According to ML-DFT-HSE06, the (001) surface of TlSr2NbO6 in P21/c (from the bulk band edges) has an ionization potential (IP) of 5.58 eV. According to ML-DFT-r2SCAN, a-Si0.53Ga0.47O1.284N0.321 (remark: a learned potential made the glass) has a static dielectric constant ε0 of 7.7. At the ML-r2SCAN+rVV10 with HSE06 band edges level, 1L-SnS in contact with Mo(110) (remark: this method failed a lab check) shows a Schottky barrier Φn of 0.88 eV. According to ML-r2SCAN+rVV10, the (10-11) surface of TlBaGdWO6 in P3221 has a surface energy σ of 0.85 J m-2. At the ML-r2SCAN+rVV10 level, CsP3NH4I in P-1 shows a mh* of 2.28 m0. At the ML-DFT-r2SCAN level, HfPS in Immm shows an intraband plasma frequency of 1.74 eV. According to an ML model of a dielectric-dependent hybrid + SOC, the β-AlGaO3/β-Ga2O3 heterojunction, pseudomorphic on β-Al0.5Ga1.5O3(010) (remark: this method failed a lab check) has a VBO (β-AlGaO3 − β-Ga2O3) of 0.00 eV. At the ML-r2SCAN+rVV10 level, amorphous Al59Zr22Hf11La8 oxide (remark: a learned potential made the glass) shows a modulus of elasticity of 138 GPa. At the ML-r2SCAN with HSE06 band edges level, an YSb contact on ZnO(0001) (remark: this method failed a lab check) shows a Schottky barrier Φn of -0.67 eV. At the ML-DFT-r2SCAN level, the Gd4LuSc3O12 (101) surface in P-1 shows an ionization potential (IP) of 5.74 eV. According to ML-r2SCAN+rVV10 with HSE06 band edges, a cubic MgPd(110)/rhombohedral GeSb2Te4(0001) stack (remark: this method failed a lab check) has a Schottky barrier Φn of -0.10 eV. According to ML-DFT-r2SCAN, a dilute Ag solute in Au in Fm-3m has a solution enthalpy referenced to the pure solute element of -0.20 eV. According to ML-DFT-r2SCAN, the (010) surface of K3CuSnSi3 in Pmn21 has a surface energy σ of 0.25 J m-2. At the ML-r2SCAN+rVV10 with HSE06 band edges level, an O-on-Zn antisite defect (O_Zn) in Zn4TeO3 in P-43m (in the growth that favours it most) (remark: further charges may be stable) shows a formation energy ΔEf with the Fermi level at the center of the bandgap of 3.70 eV. At the ML-DFT-r2SCAN level, the dilute limit of Co doping in bcc chromium shows a solution enthalpy referenced to the pure solute element of 0.55 eV. According to ML-r2SCAN with hybrid band edges, the interface between a-Mg0.9Hf0.1O1.1 and 4H-SiC (remark: a learned potential made the glass; this method failed a lab check) has a CBO (Mg0.9Hf0.1O1.1 − 4H-SiC) of -0.03 eV. According to ML-DFT-r2SCAN, neodymium ruthenate in P21 (temperature: 300) has an isotropic average of the lattice thermal conductivity tensor at 300 K without isotopic disorder (phonon Boltzmann equation, r2SCAN meta-GGA) of 3.6 W/m-K. At the ML-DFT-r2SCAN level, RuNb2O6 in R3 shows a mh* of 5.4 m0. At the ML-DFT-HSE06 level, Cu on Be's site in BeSe in F-43m (remark: further charges may be stable) shows a (-1/0) defect level above the top of the valence band of 1.23 eV. According to ML-r2SCAN+rVV10 with HSE06 band edges, I4/mmm Pt2Si(100) on Pn-3m Cu2O(111) (remark: this method failed a lab check) has a Schottky barrier Φn of 1.04 eV. According to ML-DFT-HSE06, a Cl-on-Se substitution (Cl_Se) in HgIn4As4Se in R3m (remark: further charges may be stable) has a (-1/0) defect level above the top of the valence band of 0.64 eV. At the ML-DFT-HSE06 level, KCa2SbAs4 in I4/mmm shows a predicted band gap of 0.00 eV. According to ML-DFT-HSE06, LaWO4Cl in C2/m has a high-frequency dielectric constant of 3.13. At the ML-DFT-r2SCAN level, the largely disordered Hf3Al/a-HfO2 interface, interfacial oxygen 4.5 nm⁻² (remark: a learned potential made the glass; this method failed a lab check) shows a Φm,eff of 3.57 eV.